Estimates from a network trained on simulations for known or invented materials (not calculations).

compound & symmetry & functional & estimated E$_{gap}$ [eV] \\
\hline
Y$_{4}$Ni$_{2}$CuZn & R$\bar{3}$m & ML-r2SCAN & 0.00 \\
YPd5Ga2 & I4/mmm & ML-r2SCAN & 0.00 \\
Zn2CdI6 & P4/mbm & ML-r2SCAN+rVV10 & 2.66 \\
barium orthosilicate & Pnma & ML-r2SCANh & 6.30 \\